Predictions of a model fitted to DFT for possibly hypothetical materials (not calculations).

At the ML-r2SCAN+rVV10 level, the (001) facet of monoclinic KSbO2 in C2/c, No. 15 (from the bulk band edges) shows an ionization potential of 4.64 eV. At the ML-r²SCAN level, the (001) facet of monoclinic Na2CdSiO4 in Pc, No. 7 (from the bulk band edges) shows an ionization potential of 5.56 eV.